These calculated values have been blurred a little, so none is exact

- HfO2 [Pca21], F on O's site next to Si on Hf's site: approximate hybrid DFT (HSE06) (+/-) defect level above the top of the valence band 5.13 eV